About these data: all values are estimated by a machine-learned model of the named method and are neither calculated nor measured. Some random noise has been added.

Applied to As at a site normally held by Si placed at the Pd5B2-on-Si(001) interface (remark: an idealized interface), ML-estimated r2SCAN gives the dopant segregation energy (best interface site relative to the semiconductor interior, negative if the interface is preferred) as -0.91 eV.
At the ML-estimated r2SCAN level, the dopant segregation energy for the B-on-Si substitution at the buried interface of YRh2-covered Si(001) (remark: an idealized interface) is -0.56 eV.
System: substitutional P on the Si site placed at the ScNiSi-on-Si(111) interface (remark: an idealized interface); functional: ML-estimated r2SCAN; segregation energy per dopant atom: -1.75 eV.
ML-estimated r2SCAN minimum segregation energy (interface minus semiconductor interior, at the most favourable site) for the Li_i defect at the plane of contact between Yb (fcc) and Si(001) (remark: an idealized interface): 0.0 eV.
The short answer is that the ML-estimated r2SCAN interfacial dopant segregation energy for an interstitial S atom placed at the Gd-on-SiGe(110) interface (remark: an idealized interface) is -6.0 eV.
We report the ML-estimated r2SCAN interface segregation energy (lowest-energy interface site minus semiconductor bulk site) for interstitial Ru where Er3Si5 meets Ge(001) (remark: an idealized interface) as -2.34 eV.
Checked the ML-estimated r2SCAN bulk-to-interface segregation energy for an interstitial vanadium atom at the junction of CaGe and SiGe(001) (remark: an idealized interface) and got -1.02 eV.
In the case of Te on the Ge sublattice where Sn meets Ge(111) (remark: an idealized interface), the segregation energy (best interface site versus semiconductor bulk, negative values favour pile-up) from ML-estimated r2SCAN is -1.9 eV.
Within the ML-estimated r2SCAN approximation, the segregation energy for Mo3Ge on Ge(001) with a single N atom replacing Ge at the interface (remark: an idealized interface) takes the value about -2.1 eV.
The ML-estimated r2SCAN value of the dopant segregation energy (positive if the dopant prefers the semiconductor interior to every interface site) for the Cu_i defect at the interface of V3Pd on SiGe(110) (remark: an idealized interface) is -2.2 eV.
In this work, the segregation energy per atom (most stable interface position minus a position inside the semiconductor) for an interstitial Al atom at the plane of contact between Hf3Si2 and Si(111) (remark: an idealized interface) at the ML-estimated r2SCAN level is -2.5 eV.
The entry for interstitial Zr sitting between the CaSi film and the Si(110) surface (remark: an idealized interface) records the ML-estimated r2SCAN interface segregation energy (lowest-energy interface site minus semiconductor bulk site) as -1.0 eV.
If you need the energy of segregation (dopant at the optimal interface site minus dopant in the semiconductor) for Nb at an interstitial site sitting between the Ba film and the SiGe(110) surface (remark: an idealized interface), ML-estimated r2SCAN gives -1.3 eV.
The entry for Nb at an interstitial site where NiSi2 (fluorite type) meets Si(110) (remark: an idealized interface) records the ML-estimated r2SCAN segregation energy as -2.38 eV.
If ML-estimated r2SCAN is used for interstitial vanadium at the Si(110) face beneath a layer of ScGa3 (relaxed from COD 1523115) (remark: an idealized interface), the resulting minimum segregation energy (interface minus semiconductor interior, at the most favourable site) is about -1.51 eV.
Here the interface segregation energy (lowest-energy interface site minus semiconductor bulk site) for an interface between Os (hcp) and Si(110) containing an interstitial N atom (remark: an idealized interface) is given by ML-estimated r2SCAN as about -2.0 eV.
